Values estimated by a neural network for real and hypothetical materials.

We ran ML-r²SCAN on Mg$_{3}$SmO$_{3}$F$_{3}$ (P6$_{3}$/m, no. 176) and found that its total (electronic + ionic) dielectric constant is 9.7.
When a (102)-oriented BeCaO$_{2}$ surface (I$\bar{4}$2d, no. 122) (from the bulk band edges) is calculated with ML-HSE06, the ionisation energy is 5.74 eV.